Estimates, from a fitted model

Columns: ML-estimated atomic volume [Å³ per atom]; ML-estimated formation energy [eV/atom]; ML-estimated microhardness [GPa]; ML-estimated Debye temperature [K]
ZrC4N3O5Cl2, 18.69, -1.0, 2.46, 241
DyY4C3N2Cl3, 18.45, -1.7, 5.1, 292
BrCF2H6N2Na, 11.92, -0.9, 0.62, 257
RbMnBO3, 14.46, -2.4, 3.93, 365
H9PdC3NBrO, 10.61, -0.31, 1.36, 232
SmFe6Sn6, 17.41, -0.16, 5.8, 338
DyYCr2C3, 13.29, -0.44, 10.0, 442
ErZnAs0.95P0.05O, 17.03, -2.0, 5.7, 295
Ru3IO4, 13.77, -0.9, 9.2, 340
Mn0.52Tl2Cu0.48PbN6O12, 14.12, -0.49, 1.57, 205
BaAgScTe3, 30.0, -1.3, 1.66, 186
NaH4SC6O3Br3, 15.29, -0.48, 1.42, 207
Sr2Tb2Co4O11, 11.20, -2.4, 9.7, 436
H12P2Sr, 11.38, -0.09, 1.53, 315
As0.7P0.3H6NO4, 9.19, -1.0, 0.71, 353
Cs3AsSe4, 38.9, -1.0, 0.72, 116
ClHK2O7S2, 15.74, -1.8, 0.92, 277
LiHg3NCl2O8, 15.71, -0.58, 0.77, 178
Eu2FeO4F, 12.90, -3.0, 7.0, 370
Mg0.04Li1.96O, 8.26, -2.1, 3.84, 929
TlZnSBrO4, 18.50, -1.5, 1.79, 210
HfCu0.97Ag0.03Hg2, 18.58, -0.20, 2.44, 204
RbAlBAs2HO9, 12.45, -2.1, 5.3, 433
Sc3Ag3As2Se6O21, 14.31, -1.6, 3.84, 311
CsScSiBi2O7, 15.81, -2.4, 4.93, 305
TlC3Cl3Rh, 22.8, -0.32, 1.50, 155
NaNdP2H2C0.94Si0.06O7 [#14], 12.03, -2.3, 4.10, 400
NbH6NO7F2, 10.26, -1.3, 0.75, 307
YbPtP, 18.02, -1.3, 5.3, 227
BaSr0.94Ca0.06AlF7 [#13], 14.07, -4.1, 2.68, 349
Hf15H11, 13.70, -0.41, 5.9, 262
Ni20B6O3, 9.54, -0.39, 8.5, 421